Estimates, from a fitted model

For each compound: ML-estimated Debye temperature Θ_D [K]; ML-estimated isotropic shear modulus [GPa]; ML-estimated bulk modulus B [GPa]
Hf6Co0.96Pd0.04Ga2: 258 61 120
Sr2CuW0.85Te0.15O6 (I4/m): 365 57 138
ZrRh2: 330 84 205
ScCsV2H2O8: 342 23.9 39.9
V1.99Nb4Ge5Mo0.01 (Ibam): 454 104 178
Nb3FeSe6: 268 45.7 77
Mg(MnPb)6: 201 28.6 53
NaMn2As2: 233 21.0 37.8